ML-r²SCAN gives Mn3Ni5 intermetallic (Pnna) an electronic density of states N(EF) with SO coupling of 0.58 per eV per atom.
ML-r2SCAN+rVV10 gives NbSiBi (P4/nmm) an electronic density of states N(EF) with SO coupling of 0.28 per eV per atom.